- ZnAl2Se3Te in P1: ML-r2SCAN ΘD from the first moment of the phonon DOS 356 K
- MgNb2V2S8 in Imm2: ML-r2SCAN ΘD from the first moment of the phonon DOS 474 K
- AgMgNiF6 in C2/c: ML-r2SCAN ΘD from the first moment of the phonon DOS 531 K
- BiCo2BP2O10 in P21/m: ML-r2SCAN+U ΘD from the first moment of the phonon DOS 938 K
- CdAgSeF in P4/nmm: ML-r2SCAN ΘD from the first moment of the phonon DOS 253 K
- Na5AlSnTe2O4 in P-1: ML-r2SCAN+rVV10 ΘD from the first moment of the phonon DOS 483 K
- In2GeS in I-42d: ML-r2SCAN+rVV10 ΘD from the first moment of the phonon DOS 297 K
- TlNdMo2O8 in P4/nnc: ML-r2SCAN ΘD from the first moment of the phonon DOS 666 K
- GdGaGe2O7 in P21/c: ML-r2SCAN ΘD from the first moment of the phonon DOS 748 K
- TlSb3Br18 in P1: ML-r2SCAN+rVV10 ΘD from the first moment of the phonon DOS 206 K
- SrGa2SiS6 in P1: ML-r2SCAN ΘD from the first moment of the phonon DOS 453 K
- ScPtB in Pnma: ML-r2SCAN ΘD from the first moment of the phonon DOS 518 K
- HfTh3Al2BiTe12 in P-1: ML-r2SCAN+rVV10 ΘD from the first moment of the phonon DOS 220 K
- Ti3Co4Ga in P4/mmm: ML-r2SCAN ΘD from the first moment of the phonon DOS 408 K
- Ba3Sr2Mn5O10 in Pmmn: ML-r2SCAN+U ΘD from the first moment of the phonon DOS 470 K
- Sr2MnUO6 in P21/c: ML-r2SCAN+U ΘD from the first moment of the phonon DOS 524 K